Estimates from a network trained on simulations for materials that may not exist (not calculations):

| compound | theory | remark | φ_Bn [eV] |
|---|---|---|---|
| single-layer SnS/RhTe2 interface | ML-r²SCAN+rVV10 with HSE06 band edges | this method failed a lab check | 1.53 |
| single-layer InSe/HfTe2 interface | ML-r²SCAN+rVV10 with HSE06 band edges | this method failed a lab check | 0.81 |
| single-layer PtTe2/ZrTe2 interface | ML-r²SCAN+rVV10 with HSE06 band edges | this method failed a lab check | 0.88 |
| single-layer HfSe2/Cr(110) interface | ML-r²SCAN+rVV10 with HSE06 band edges | this method failed a lab check | 0.30 |
| single-layer SnSe2/Zn(0001) interface | ML-r²SCAN+rVV10 with HSE06 band edges | this method failed a lab check | 0.05 |
| single-layer PbI2/Zn(0001) interface | ML-r²SCAN+rVV10 with HSE06 band edges | this method failed a lab check | -0.02 |
| monolayer SnS on IrTe2 | ML-r²SCAN+rVV10 with HSE06 band edges | this method failed a lab check | 1.52 |
| monolayer BiOI on Rh(100) | ML-r²SCAN+rVV10 with HSE06 band edges | this method failed a lab check | -0.39 |
| single-layer arsenene/Pt(110) interface | ML-r²SCAN+rVV10 with HSE06 band edges | this method failed a lab check | 0.88 |
| single-layer PdS2/Cr(110) interface | ML-r²SCAN+rVV10 with HSE06 band edges | this method failed a lab check | 1.13 |
| single-layer WSSe (Se side down)/Ni(111) interface | ML-r²SCAN+rVV10 with HSE06 band edges | this method failed a lab check | 0.95 |
| single-layer PdS2/Mo(111) interface | ML-r²SCAN+rVV10 with HSE06 band edges | this method failed a lab check | 1.27 |
| single-layer SnS2/1T-TaSe2 interface | ML-r²SCAN+rVV10 with HSE06 band edges | this method failed a lab check | 0.28 |
| single-layer WSSe (Se side down)/Ag(100) interface | ML-r²SCAN+rVV10 with HSE06 band edges | this method failed a lab check | 0.76 |
| single-layer antimonene/Bi(0001) interface | ML-r²SCAN+rVV10 with HSE06 band edges | this method failed a lab check | 0.56 |
| single-layer WSSe (Se side down)/Tl(10-10) interface | ML-r²SCAN+rVV10 with HSE06 band edges | this method failed a lab check | 0.59 |